Estimates, from a fitted model

# ML-estimated fundamental band gap [electron-volts]; ML-estimated formation enthalpy [eV/atom]; ML-estimated bulk modulus [GPa]
CaMg1.7Zn0.3P2 is 2.07, -1.05, 59
GdNO₃ is 3.71, -1.96, 77
LaTaS₄ is 1.36, -1.68, 70
CaAlBO3F2 (P-62c) is 8.15, -3.49, 95
K₀.₈₅Cs₀.₁₅C is 4.25, -0.01, 18.8
Rb₂CdI₂Cl₂ is 3.77, -1.63, 15.7
Al₀.₉₅La₀.₀₅As is 2.08, -0.61, 73
Ga₄Sn₀.₉Ge₀.₁S₇ is 3.15, -0.83, 37.2
MnCr₁.₅₈Ir₀.₄₂O₄ is 2.35, -2.08, 199
Ba₂SnSe₂O₂ is 2.13, -2.16, 46.9
YCuSTe is 1.47, -1.33, 59
MgSe₀.₉₈O₀.₀₂ is 4.68, -1.54, 64
Zn₂SnTiAs₄ is 0.77, -0.35, 61
CsGd₉(Cd₂Se₉)₂ is 2.01, -1.73, 53
KSbTe2 is 0.50, -0.56, 24.1
K₂Sm₂Sb₂Se₉ is 1.40, -1.13, 27.8